Machine-learning estimates, not calculations

crystal	symmetry	system	functional	remark	result
ferroelectric orthorhombic HfO$_2$	-	As incorporated on the O sublattice next to Te incorporated on the O sublattice	estimated DFT-HSE06	shallow levels aren't counted	(5+/3+) transition level above the valence band 1.73 eV
alpha-Al$_2$O$_3$	R$\bar{3}$c	Li incorporated on the Al sublattice next to interstitial O	estimated DFT-HSE06	shallow levels aren't counted	(2+/1+) double donor level above the valence band 0.44 eV
HfZrO$_4$	Pc	Cd incorporated on the Hf sublattice next to Mg incorporated on the Zr sublattice, long-range-ordered alloy	surrogate DFT-HSE06	shallow levels aren't counted	(1+/0) donor level above the valence band 0.61 eV
wurtzite AlN	P6$_3$mc	Re incorporated on the Al sublattice next to an interstitial H atom	ML-predicted DFT-HSE06	shallow levels aren't counted	(0/1−) acceptor level above the valence band 4.12 eV
hexagonal GaN	-	C incorporated on the N sublattice next to Hf incorporated on the Ga sublattice	surrogate DFT-HSE06	shallow levels aren't counted	(1+/0) donor level above the valence band 0.32 eV
beta-Ga2O3	C2/m	vacancy of O next to interstitial Be	ML-predicted DFT-HSE06	shallow levels aren't counted	(2+/0) transition level above the valence band 3.98 eV
4H-SiC	P63mc	Be on Si's site next to In on Si's site	ML-estimated DFT-HSE06	shallow levels aren't counted	(2−/3−) triple acceptor level above the valence band 1.82 eV
InGaZnO$_4$	P2/m	La incorporated on the In sublattice next to an interstitial Fe atom, long-range-ordered alloy	surrogate DFT-HSE06	shallow levels aren't counted	(1+/0) donor level above the valence band 2.86 eV